Output of a DFT surrogate (not simulated directly)

TbIrPb (P-62m), (11-21) surface | ML-RPBE | *OOH adsorption energy ΔE from RPBE: 2.44 eV
CaIrIn (P-62m), (11-21) surface | ML-r2SCAN meta-GGA | energy of hydrogen adsorption with the regularized-restored SCAN (r²SCAN) functional: -0.78 eV
Cr2O3 (chromium sesquioxide) (R-3c), (01-12) facet | ML-BEEF-vdW, on RPBE's structures | BEEF-vdW hydrogen adsorption energy E_ads: 0.10 eV
(001) Ba4IrAg2 surface (C2/m) | ML-r2SCAN meta-GGA | *NH3 adsorption energy ΔE from r2SCAN: -0.59 eV
(121) Co6GeB2 surface (Immm) | ML-r2SCAN meta-GGA | *NH3 adsorption energy ΔE from r2SCAN: -1.06 eV
(101) Au3Se4 surface (C2/m) | an ML model of the study of adsorption in HSE06 (starting from r²SCAN's structures) | HSE06 adsorption energy of O: 2.14 eV
(110) CsBa4Si5 surface (Pmmn) | an ML model of the study of adsorption in HSE06+D4 (starting from r²SCAN's structures) | ΔE_ads(OH) at the HSE06-D4 level: -1.77 eV
Co6Pt5Ge6 (Amm2), (110) surface | ML-BEEF-vdW, on RPBE's structures | BEEF-vdW nitrogen adsorption energy E_ads: 0.21 eV
Sc2C (discandium carbide) (P-3m1), (01-11) facet | ML-r2SCAN meta-GGA | energy of chlorine adsorption with the regularized-restored SCAN (r²SCAN) functional: -3.41 eV
(116) IrAl4Ge surface (I4_1/amd) | ML-RPBE | DFT-RPBE adsorption energy E_ads of O: -1.28 eV
Y4In2N (I4/mmm), (001) surface | ML-RPBE | DFT-RPBE adsorption energy E_ads of O: -1.47 eV
(112) Lu3Rh2Cd surface (P4/mmm) | an ML model of the study of adsorption in HSE06 (starting from r²SCAN's structures) | ΔE_ads(OH) at the HSE06 level: -2.09 eV